Surrogate-model predictions

## α-quartz GeO2 (P3121), first-neighbour pair formed by the Mg-on-Ge substitution and an extra Li atom between lattice sites
ML-estimated HSE06 results
binding energy, neutral complex from neutral partners: 4.4 eV

## 4H-SiC, complex of a Te_C substitution and titanium on the silicon site
ML-HSE06 results
charge-conserving binding energy for Te_C(+1) + Ti_Si(0) → Te_C–Ti_Si(+1): 1.33 eV

## polar orthorhombic HfO2 (Pca21), nearest-neighbor pair of a Fe atom occupying a Hf site and Al on the Hf site
estimated HSE06 results
pair binding energy at total charge +2: 0.38 eV

## beta-Ga2O3 (C2/m), Sn_Ga substitution next to Sr on the Ga site
ML-estimated HSE06 results
binding energy of the neutral pair: 3.67 eV

## zinc-blende InP (F-43m), Na on In's site next to O on P's site
estimated HSE06 results
charge-conserving binding energy for Na_In(-2) + O_P(+1) → Na_In–O_P(-1): 1.66 eV

## α-quartz SiO2 (P3221), K replacing a Si atom next to a P_O substitution
ML-HSE06 results
binding energy (positive if they attract) (between neutral defects): 6.96 eV

## tetragonal rutile SnO2, single Al atom replacing Sn with interstitial Be as its nearest neighbour
ML-HSE06 results
binding energy (positive if they attract) (between neutral defects): 3.54 eV

## SiGe, ordered as zinc blende (the real alloy is random), Mg occupying one Ge site next to the Ag_Ge substitutional defect
ML-estimated HSE06 results
binding energy (positive if they attract) (Fermi level at the valence band's top): 0.88 eV

## wurtzite AlN, Be interstitial beside substitutional C on the N sublattice
ML-estimated HSE06 results
binding energy (positive if they attract) (C_N(-1) + Be_i(+2) → C_N–Be_i(+1)): 2.19 eV

## θ-Al2O3, nearest-neighbour configuration of substitutional Ge on the Al site and C substituting for O
surrogate HSE06 results
binding energy (positive if they attract) (Fermi level at the valence band's top): -1.89 eV

## hexagonal La2O3, N_O-F_i complex
ML-predicted HSE06 results
binding energy (positive if they attract) (between neutral defects): 1.71 eV

## Si2N2O (Cmc21), vacancy left by a missing N atom as a nearest neighbour of one K atom in an interstitial position
estimated HSE06 results
binding energy at E_F = the conduction band's bottom: 1.31 eV

## zinc-blende ZnS, Ga_Zn-Hf_Zn pair
surrogate HSE06 results
neutral complex dissociation energy: 0.15 eV

## monoclinic ZrO2 (P21/c), first-neighbour pair formed by the Cl_O substitutional defect and Na occupying one Zr site
ML-predicted HSE06 results
binding energy associated with Cl_O(+1) + Na_Zr(-1) → Cl_O–Na_Zr(0): 1.45 eV

## rhombohedral LaAlO3 (R-3c), In-on-Al substitution directly beside Sr at a site normally held by La
ML-predicted HSE06 results
binding energy (positive if they attract) (between neutral defects): 0.11 eV

## wurtzite GaN, carbon substituting for gallium next to a gallium interstitial
ML-predicted HSE06 results
binding energy at E_F = mid-gap: 2.47 eV

## zinc-blende GaP (F-43m), H_i-P_i complex
ML-predicted HSE06 results
equilibrium binding energy at mid-gap: 1.87 eV

## wurtzite ZnO (P63mc), interstitial Li with the H_i defect as its nearest neighbour
estimated HSE06 results
charge-neutral pair binding energy: -0.32 eV

## ceria (CeO2) (Fm-3m), Sc_Ce-Zr_Ce pair
ML-predicted HSE06 results
binding energy (positive if they attract) (between neutral defects): 0.38 eV

## Hf0.5Zr0.5O2 in hafnia's polar orthorhombic form, with Hf and Zr in alternate (001) planes, substitutional Sr on the Zr site in the first coordination shell of the Mn-on-Hf substitution
surrogate HSE06 results
binding energy associated with Mn_Hf(-2) + Sr_Zr(-2) → Mn_Hf–Sr_Zr(-4): -0.45 eV

## diamond, nearest-neighbour configuration of Mg on the C sublattice and a single Li interstitial
estimated HSE06 results
binding energy for Mg_C(0) + Li_i(+1) → Mg_C–Li_i(+1): 2.72 eV

## GaSb-I, complex of a single Sb vacancy and the Ge_Ga substitutional defect at nearest-neighbour separation
ML-estimated HSE06 results
pair binding energy (Ge_Ga(+1) + v_Sb(+1) → Ge_Ga–v_Sb(+2)): 0.28 eV

## zinc-blende AlAs, silicon replacing an aluminum atom next to substitutional strontium on the aluminum sublattice
surrogate HSE06 results
binding energy of the complex formed via Si_Al(+1) + Sr_Al(-1) → Si_Al–Sr_Al(0): 0.52 eV

## 2H-WSe2 (P63/mmc), 1NN complex of the Ag_W substitutional defect with the O-on-Se substitution
surrogate HSE06 results
pair binding energy for a Fermi level at mid-gap: 0.62 eV